Estimates for ideal, clean interfaces

1. cubic Li2S(110) deposited on hexagonal BeO(10-10): ML-estimated r2SCAN+rVV10 work per unit area to separate the interface into two free surfaces 0.51 J m-2
2. rock-salt ThSe(100) deposited on hexagonal WN(0001): ML-estimated r2SCAN+rVV10 work per unit area to separate the interface into two free surfaces 4.58 J m-2
3. TiO2(100) (rutile type) covered by CoAl(110): ML-estimated r2SCAN+rVV10 (remark: this method failed a lab check: a work of adhesion's change between two substrates) reversible work per unit area to separate the interface into two free surfaces 1.25 J m-2
4. CrB-type TaB(111) deposited on tetragonal ZrO2(001): ML-estimated r2SCAN+rVV10 (remark: this method failed a lab check: work of separation) work per unit area to separate the interface into two free surfaces 2.42 J m-2
5. tetragonal Hf3Ge(110) deposited on cubic CdF2(110): ML-estimated r2SCAN+rVV10 (remark: this method failed a lab check: work of separation) work per unit area to separate the interface into two free surfaces 3.7 J m-2
6. α2-Ti3Al(10-10) deposited on orthorhombic IrGe(001): ML-estimated r2SCAN+rVV10 work per unit area to separate the interface into two free surfaces 4.03 J m-2
7. hexagonal Pt2B(10-10) deposited on orthorhombic CsS(010): ML-estimated r2SCAN+rVV10 (remark: this method failed a lab check: work of separation) work per unit area to separate the interface into two free surfaces 0.91 J m-2
8. tetragonal Y2BiO2(001) deposited on tetragonal Pd4Se(110): ML-estimated r2SCAN+rVV10 work per unit area to separate the interface into two free surfaces 3.4 J m-2
9. hexagonal Ti2GaC(0001) deposited on tetragonal NbAs(101): ML-estimated r2SCAN+rVV10 work per unit area to separate the interface into two free surfaces 3.82 J m-2
10. P63/mcm Y5Ge3(10-10) on P-3m1 Ta2C(0001): ML-estimated r2SCAN+rVV10 work per unit area to separate the interface into two free surfaces 3.7 J m-2
11. hexagonal Nb2GaC(0001) deposited on hexagonal ZnO(0001)B: ML-estimated r2SCAN+rVV10 (remark: this method failed a lab check: work of separation) work per unit area to separate the interface into two free surfaces 3.92 J m-2
12. β′-TaRu(101) deposited on hcp Os(10-10): ML-estimated r2SCAN+rVV10 work per unit area to separate the interface into two free surfaces 5.95 J m-2